Values estimated by a neural network for known or invented materials (not simulated directly)

[ML-r2SCAN] Mg9In14SiS32(-111) slab (P1): surface energy = 0.54 J/m²
[ML-r2SCAN] MoPd4Si3(31-2) slab (C2/m): surface energy = 1.52 J/m²
[ML-r2SCAN] MgSc7Al8Ge2(2-1-13) slab (R3): surface energy = 1.33 J/m²
[ML-r2SCAN] V4Ga6Ni5(111) slab (Im-3m): surface energy = 1.71 J/m²
[ML-r²SCAN+rVV10] BaSnSb2S6(0001) slab (P-31c): surface energy = 0.24 J/m²
[ML-r2SCAN] RuIr2O7(1-20) slab (P-1): surface energy = 1.33 J/m²
[ML-r2SCAN] SiAl3B5(10-11) slab (P-6m2): surface energy = 1.35 J/m²
[ML-r2SCAN] Ta6ON (P-31c), (0001) surface: surface energy = 2.24 J/m²